Q: What does ML-r2SCAN+rVV10 give for a bilayer of Ta2Te3 (remark: this method failed a lab check)?
A: The work of adhesion is 0.352 J m-2.

Task: estimate the ML-r2SCAN with HSE06 band edges result for Si(001) with a Ti2N overlayer, with Ca segregation (remark: this method failed a lab check).
Answer: E_c − E_F at the interface 0.29 eV